Estimated by a model fitted to DFT

[surrogate r2SCAN+rVV10] Pu2C3-type Y2C3(100) on cubic Rb2Se(110) (remark: this method failed a lab check: work of separation): work of separation = 0.71 J/m²
[surrogate r2SCAN+rVV10] Pm-3m ErMg(100) on Pm-3m Cu3Au(111): work of separation = 2.91 J/m²
[surrogate r2SCAN+rVV10] hexagonal LaCu2(0001) on fcc Al(111): work of separation = 2.63 J/m²
[surrogate r2SCAN+rVV10] V(110)–Si-terminated Ti3SiC2(0001) (312 MAX type) interface (remark: this method has passed no lab check, and failed one on pairs that react): work of separation = 4.97 J/m²
[surrogate r2SCAN+rVV10] P63/mmc MnSb(10-10) on Fd-3m Ge(110) (remark: this method failed a lab check: work of separation): work of separation = 1.9 J/m²
[surrogate r2SCAN+rVV10] CsCl-type TbZn(110) on hexagonal Tm(0001): work of separation = 2.4 J/m²
[surrogate r2SCAN+rVV10] monoclinic TaSb2(10-1) on tetragonal Mo5Ge3(100): work of separation = 1.98 J/m²
[surrogate r2SCAN+rVV10] cubic BeSe(110) on cubic FeSi(110): work of separation = 0.83 J/m²
[surrogate r2SCAN+rVV10] Sc(0001) on N-ended TaN(10−12) (tungsten carbide structure) (remark: this method has passed no lab check, and failed one on pairs that react): work of separation = 4.18 J/m²
[surrogate r2SCAN+rVV10] Pnma CoB(210) on R32 Ni3S2(01-12): work of separation = 2.9 J/m²
[surrogate r2SCAN+rVV10] I41/amd Mo2N(100) on P63/mmc Zr3Al3C5(0001): work of separation = 2.92 J/m²
[surrogate r2SCAN+rVV10] hexagonal MoS2(0001) on rhombohedral MgB9N(0001): work of separation = 0.74 J/m²
[surrogate r2SCAN+rVV10] AlB2-type YSi2(11-20) on tetragonal TaO2(110): work of separation = 1.47 J/m²
[surrogate r2SCAN+rVV10] P-3m1 Ag2F(10-10) on P4/mbm YB4(100): work of separation = 2.41 J/m²
[surrogate r2SCAN+rVV10] tetragonal Ti5Se4(100) on trigonal MgCl2(0001) (remark: this method failed a lab check: work of separation): work of separation = 0.15 J/m²
[surrogate r2SCAN+rVV10] cubic AuZn(100) on β-TeO3(01-12) (remark: this method failed a lab check: work of separation): work of separation = 3.83 J/m²
[surrogate r2SCAN+rVV10] cubic TaIr3(111) on rhombohedral Sr3P2O8(0001) (remark: this method failed a lab check: work of separation): work of separation = 0.98 J/m²
[surrogate r2SCAN+rVV10] TaN(10-11) [P-6m2] on hexagonal MoC(10-10): work of separation = 5.15 J/m²
[surrogate r2SCAN+rVV10] hexagonal MoSe2(0001) on rhombohedral BaSiF6(11-20): work of separation = 0.28 J/m²
[surrogate r2SCAN+rVV10] cubic RuAl(100) on cubic Cu3VS4(100) (remark: this method failed a lab check: work of separation): work of separation = 2.72 J/m²
[surrogate r2SCAN+rVV10] tetragonal BaNb4O6(100) on monoclinic Pt3Si(10-1): work of separation = 3.13 J/m²
[surrogate r2SCAN+rVV10] Pnma ZrPtGe(101) on Pnma SrCaGe(001) (remark: this method failed a lab check: work of separation): work of separation = 1.78 J/m²
[surrogate r2SCAN+rVV10] trigonal Ti3O(0001) on hexagonal Co(0001): work of separation = 5.28 J/m²
[surrogate r2SCAN+rVV10] WC-type MoP(0001) on tetragonal HfO2(101) (remark: this method failed a lab check: work of separation): work of separation = 1.94 J/m²
[surrogate r2SCAN+rVV10] hexagonal ScB2(10-11) on fcc Al(110): work of separation = 2.63 J/m²
[surrogate r2SCAN+rVV10] tetragonal MnIr(112) on cubic TiIr3(100): work of separation = 4.89 J/m²
[surrogate r2SCAN+rVV10] cubic BeSe(100) on cubic Ge(100): work of separation = 0.76 J/m²
[surrogate r2SCAN+rVV10] hexagonal Zn(0001) on tetragonal CrO2(110): work of separation = 1.39 J/m²
[surrogate r2SCAN+rVV10] bcc Li(110) on hexagonal BaAgSb(10-10) (remark: this method failed a lab check: work of separation): work of separation = 0.8 J/m²
[surrogate r2SCAN+rVV10] La(111) on Ga-ended Ti2GaC(0001) (211 MAX structure) (remark: this method has passed no lab check, and failed one on pairs that react): work of separation = 2.72 J/m²
[surrogate r2SCAN+rVV10] hexagonal Pt2Ge(10-10) on orthorhombic Ba2ZnAs2(010) (remark: this method failed a lab check: work of separation): work of separation = 1.86 J/m²
[surrogate r2SCAN+rVV10] R-3c TeO3(0001) on R-3 CaPtF6(01-12): work of separation = 0.41 J/m²